Machine-learning estimates, not calculations

1. 3C-SiC, complex of a V_Si vacancy and a sodium atom at an interstitial site: ML-estimated HSE06 Fermi-level-dependent binding energy at the valence band's top 0.85 eV
2. α-quartz SiO2, C_Si-Sr_Si pair: estimated HSE06 complex binding energy, C_Si(0) + Sr_Si(-1) → C_Si–Sr_Si(-1) 1.73 eV
3. m-ZrO2, In_Zr-Sc_Zr complex: ML-predicted HSE06 binding energy (positive if they attract) (In_Zr(-1) + Sc_Zr(-1) → In_Zr–Sc_Zr(-2)) -0.14 eV
4. monoclinic HfO2 [P21/c], interstitial Cu next to interstitial vanadium (V, which isn't a vacancy): ML-estimated HSE pair binding energy (neutral pair from neutral constituents, positive if bound) 1.01 eV
5. wurtzite GaN, complex of a single Mo atom replacing Ga and Hf occupying one Ga site at nearest-neighbour separation: surrogate HSE06 binding energy (positive if they attract) (Hf_Ga(+1) + Mo_Ga(+2) → Hf_Ga–Mo_Ga(+3)) -0.78 eV
6. sapphire (Al2O3), Cd_Al substitutional defect directly beside Na at a site normally held by Al: ML-HSE06 binding energy (attraction positive) for Cd_Al(-1) + Na_Al(-2) → Cd_Al–Na_Al(-3) -0.85 eV
7. diamond cubic Si [Fd-3m], selenium replacing a silicon atom paired with a lithium atom at an interstitial site: ML-estimated HSE06 binding energy (positive if they attract) (Se_Si(0) + Li_i(+1) → Se_Si–Li_i(+1)) 0.49 eV
8. β-Ga2O3, Mn on Ga's site next to Si on Ga's site: ML-estimated HSE06 binding energy (attraction positive) for Mn_Ga(+1) + Si_Ga(+1) → Mn_Ga–Si_Ga(+2) -0.28 eV
9. rhombohedral LaAlO3, complex of an O atom occupying an Al site and a vacancy on the Al site: estimated HSE06 fixed-charge binding energy for O_Al(+2) + v_Al(0) → O_Al–v_Al(+2) 0.72 eV